Provenance: each value below was estimated by a machine-learned model emulating the named method, and none was calculated or measured. Some random noise has been added.

Here the energy of segregation (dopant at the optimal interface site minus dopant in the semiconductor) for zinc at a site normally held by Si at the boundary between Si(111) and a film of Y (remark: an idealized interface) is given by ML-estimated r2SCAN as -2.0 eV.
System: the Mo/Si(001) interface with substitutional zinc (remark: an idealized interface); functional: ML-estimated r2SCAN; segregation energy (best interface site versus semiconductor bulk, negative values favour pile-up): -1.88 eV.
The value we adopt for the ML-estimated r2SCAN segregation energy of an interstitial zinc atom at the RhGa/Si(001) interface (remark: an idealized interface) is -2.01 eV.
System: an extra gold atom between lattice sites at the interface that SiGe(001) forms with Eu (remark: an idealized interface); functional: ML-estimated r2SCAN; segregation energy (best interface site versus semiconductor bulk, negative values favour pile-up): -4.8 eV.
Using ML-estimated r2SCAN, we find that the interfacial segregation energy (energy at the preferred interface site, taking the semiconductor interior as zero) for one boron atom in an interstitial position at the interface of HfN (rock salt) on Si(110) (remark: an idealized interface) is -3.87 eV.
The segregation energy per atom (most stable interface position minus a position inside the semiconductor) that ML-estimated r2SCAN assigns to the Lu/Si(001) interface with zinc at a site normally held by Si (remark: an idealized interface) is -2.34 eV.
Estimated interface segregation energy (referenced to the dopant inside the semiconductor, negative if the best interface site attracts it) for zinc on the Si sublattice in the interfacial region of Y3Si5/SiGe(001) (remark: an idealized interface) (ML-estimated r2SCAN): -1.9 eV.
The ML-estimated r2SCAN result for the segregation energy of substitutional sulfur at the junction of PdSn4 and Si(110) (remark: an idealized interface) is -2.4 eV.
The ML-estimated r2SCAN data give the bulk-to-interface segregation energy for the Al (fcc)/Si(111) heterointerface hosting a single carbon interstitial (remark: an idealized interface) as about -3.0 eV.
The ML-estimated r2SCAN value of the segregation energy for one gold atom in an interstitial position at the buried interface of Mo3Si-covered Ge(111) (remark: an idealized interface) is about -3.1 eV.
We consider substitutional tin at the plane of contact between Ca0.8Ge0.2O1.2 and SiGe(001) (remark: an idealized interface; a learned potential made the glass), for which the ML-estimated r2SCAN bulk-to-interface transfer energy (dopant energy at the best interface site minus that in the semiconductor) is -0.3 eV.
Note on the ScAl3/SiGe(001) heterointerface hosting oxygen at an interstitial site (remark: an idealized interface): segregation energy (minimum dopant energy over interface sites minus its energy within the semiconductor) with ML-estimated r2SCAN is -1.68 eV.
Within the ML-estimated r2SCAN approximation, the segregation energy (energy change on moving the dopant from inside the semiconductor to its most stable interface site) for substitutional sulfur on the Si site at the interface of Si(001) with an overlayer of Ba (remark: an idealized interface) takes the value -2.3 eV.
Modelling bismuth on a host lattice site at the boundary between Si(001) and a film of TiB (remark: an idealized interface) with ML-estimated r2SCAN, one finds that the interface segregation energy is about -1.58 eV.
